compound; space group; method; estimated energy gap [eV]
Tl2LaTh5O11As; Cm, no. 8; ML-HSE06; 1.83